Machine-learning estimates, not calculations

Calculations on I4/mmm Sr4As2O(101) on R-3m RbSmS2(0001) with surrogate r²SCAN+rVV10 yield a work of separation W_sep of 0.6 J/m2.

With surrogate r²SCAN+rVV10, we obtain for I4/mmm Bi2O2Se(101) on Pnma BaSi2O5(100) a work of separation W_sep of 0.5 J/m2.

With surrogate r²SCAN+rVV10, we obtain for P63/mmc Tc(10-11) on I4/mcm Zr2Ni(101) a work of separation W_sep of 4.9 J/m2.

Calculations on GdFeO3-type SrRuO₃ (010) on cubic Ir (110) with surrogate r²SCAN+rVV10 yield a work of separation W_sep of 3.8 J/m2.

With surrogate r²SCAN+rVV10, we obtain for TaN (112̄0) (P6̄2m) on cubic HfRu (100) a work of separation W_sep of 4.63 J/m2.

With surrogate r²SCAN+rVV10, we obtain for Pm-3m Ti3AlN(111) on Pm-3m LaCd(110) a work of separation W_sep of 2.47 J/m2.

With surrogate r²SCAN+rVV10, we obtain for layered hexagonal MgMoN₂ (101̄2) on cubic CdS (100) a work of separation W_sep of 1.26 J/m2.

With surrogate r²SCAN+rVV10, we obtain for P63/mmc Ta4AlC3(0001) on Pm-3n Nb3Ge(111) a work of separation W_sep of 3.9 J/m2.

With surrogate r²SCAN+rVV10, we obtain for tetragonal Hf₃Ge (100) on cubic Cu₃TaS₄ (100) (remark: this method failed a lab check: work of separation) a work of separation W_sep of 2.43 J/m2.

With surrogate r²SCAN+rVV10, we obtain for D03-ordered Fe₃Al (110) on monoclinic BiScO₃ (010) (remark: this method failed a lab check: work of separation) a work of separation W_sep of 2.41 J/m2.

Calculations on cubic PbTe (110) on orthorhombic KAuO₂ (011) with surrogate r²SCAN+rVV10 yield a work of separation W_sep of 0.57 J/m2.

With surrogate r²SCAN+rVV10, we obtain for tetragonal TiAl (110) on cubic ScAl₃ (100) a work of separation W_sep of 3.93 J/m2.

Calculations on cubic RuAl (100) on tetragonal InGaAs₂ (100) [zincblende (110)] with surrogate r²SCAN+rVV10 (remark: this method failed a lab check: work of separation) yield a work of separation W_sep of 3.82 J/m2.

With surrogate r²SCAN+rVV10, we obtain for A15 W (100) on cubic BaNbO₃ (100) a work of separation W_sep of 2.93 J/m2.

Calculations on RuAl(110) on Mo5Si3(101) (W5Si3 structure) with surrogate r²SCAN+rVV10 (remark: this method has passed no lab check, and failed one on pairs that react) yield a work of separation W_sep of 4.32 J/m2.

With surrogate r²SCAN+rVV10, we obtain for Pm-3m TmAu(100) on R-3 BaSnF6(01-12) (remark: this method failed a lab check: work of separation) a work of separation W_sep of 3.21 J/m2.

With surrogate r²SCAN+rVV10, we obtain for orthorhombic Ru₅Si₃ (110) on tetragonal BaTiO₃ (110) (remark: this method failed a lab check: work of separation) a work of separation W_sep of 1.59 J/m2.

Calculations on cubic Sc₃InN (111) on cubic YMg (110) with surrogate r²SCAN+rVV10 yield a work of separation W_sep of 2.72 J/m2.

With surrogate r²SCAN+rVV10, we obtain for orthorhombic Ta₃S₂ (010) on rhombohedral ZnSnO₃ (112̄0) (remark: this method failed a lab check: work of separation) a work of separation W_sep of 1.28 J/m2.

Calculations on Li(110) on BaF2(110) (fluorite structure) with surrogate r²SCAN+rVV10 (remark: this method failed a lab check: a work of adhesion's change between two substrates) yield a work of separation W_sep of 0.62 J/m2.

With surrogate r²SCAN+rVV10, we obtain for Pm-3n V3Sb(111) on P21/m Pt6Si5(001) a work of separation W_sep of 4.22 J/m2.

With surrogate r²SCAN+rVV10, we obtain for hexagonal GaS (0001) on monoclinic ZrS₃ (001) a work of separation W_sep of 0.24 J/m2.

With surrogate r²SCAN+rVV10, we obtain for rutile-type IrO₂ (100) on cubic LaPt₂ (110) a work of separation W_sep of 3.85 J/m2.

With surrogate r²SCAN+rVV10, we obtain for Ibam Ti6Ge5(011) on P63/mmc Dy(0001) a work of separation W_sep of 2.71 J/m2.

With surrogate r²SCAN+rVV10, we obtain for cubic Cu₃Au (100) on orthorhombic Zr₃AlN (021) a work of separation W_sep of 3.77 J/m2.

Calculations on Pbcn W2C(010) on Pnnm PtGe2(110) with surrogate r²SCAN+rVV10 yield a work of separation W_sep of 2.99 J/m2.

Calculations on trigonal Ni₂In₃ (0001) on cubic ZnS (111)A with surrogate r²SCAN+rVV10 (remark: this method failed a lab check: work of separation) yield a work of separation W_sep of 1.29 J/m2.

With surrogate r²SCAN+rVV10, we obtain for CuAu(101) on VC(110) (rock salt structure) (remark: this method has passed no lab check, and failed one on pairs that react) a work of separation W_sep of 3.14 J/m2.

With surrogate r²SCAN+rVV10, we obtain for TaN (112̄0) (P6̄m2) on inverse perovskite Ti₃InN (100) a work of separation W_sep of 3.83 J/m2.

With surrogate r²SCAN+rVV10, we obtain for tetragonal Ta₂B (101) on C54 RuAl₂ (111) (remark: this method failed a lab check: work of separation) a work of separation W_sep of 4.76 J/m2.

Calculations on cubic PbTiO₃ (100) on cubic GeTe (100) with surrogate r²SCAN+rVV10 yield a work of separation W_sep of 0.68 J/m2.

Calculations on tetragonal TiSb₂ (101) on antifluorite K₂S (110) with surrogate r²SCAN+rVV10 (remark: this method failed a lab check: work of separation) yield a work of separation W_sep of 0.76 J/m2.